# Properties predicted by machine learning (not calculations)

| compound | theory | interface energy [J/m²] |
|---|---|---|
| 3C-SiC(001) covered by BePd | ML-DFT (r2SCAN) | 1.37 |
| Ge(001) covered by RuGa | ML-DFT (r2SCAN) | 0.71 |
| AlP(001) covered by TiSb2 | ML-DFT (r2SCAN) | 1.05 |
| InAlAs2(001) covered by Sc2Pt | ML-DFT (r2SCAN) | -0.33 |
| Cd2SeTe(001) covered by CoSi2 | ML-DFT (r2SCAN) | 1.58 |
| CdTe(110) covered by VGe2 | ML-DFT (r2SCAN) | 1.15 |
| Ge(110) covered by NiSi | ML-DFT (r2SCAN) | 1.16 |
| NbPd3 on F-terminated diamond(111) | ML-DFT (r2SCAN) | -3.55 |